Learned estimates of DFT results for possibly hypothetical materials (not simulated directly):

Calculations on Cl8Ga2Mg3 [#12] with ML-r²SCAN+rVV10 yield a hole eff. mass of 1.87 m_e.
With ML-r²SCAN+U+rVV10, we obtain for CeI18Mn3Pb4 [#162] a hole eff. mass of 4.3 m_e.
With ML-r²SCAN, we obtain for GeP2Se6 [#146] a hole eff. mass of 1.38 m_e.
With ML-r²SCAN+U, we obtain for CrMnO24P6Ti3 [#1] a hole eff. mass of 16.0 m_e.
With ML-r²SCAN+U, we obtain for CdCo2(HVO4)(VO4)(OH)·H2O [#11] a hole eff. mass of 7.9 m_e.
Calculations on Br6Li2S [#87] with ML-r²SCAN+rVV10 yield a hole eff. mass of 1.78 m_e.
Calculations on AgHgK3Sb2 [#2] with ML-r²SCAN yield a hole eff. mass of 1.29 m_e.
With ML-r²SCAN+U, we obtain for Cs6F15Ge2O3Sn [#107] a hole eff. mass of 23.3 m_e.
Calculations on Cu2S8Se4SrW5 [#147] with ML-r²SCAN yield a hole eff. mass of 1.17 m_e.
Calculations on O3SbSc [#160] with ML-r²SCAN, without spin-orbit coupling, averaged at 300 K, over all directions yield an average hole effective mass of 2.26 m_e.
Calculations on FGe2O8Pb2Sb [#4] with ML-r²SCAN yield a hole eff. mass of 3.5 m_e.
With ML-r²SCAN, we obtain for Ga4Sb2SnTe [#58] a hole eff. mass of 0.286 m_e.
With ML-r²SCAN+rVV10, we obtain for Mg2O8Si3 [#12] a hole eff. mass of 3.14 m_e.
With ML-r²SCAN+rVV10, we obtain for CsBeScS3 [Cmcm] a hole eff. mass of 0.75 m_e.
With ML-r²SCAN+rVV10, we obtain for Cl2H16N2PdS15 [#2] a hole eff. mass of 9.7 m_e.
With ML-r²SCAN+rVV10, we obtain for C11H12BrClTi2O2 [P-1] a hole eff. mass of 12.3 m_e.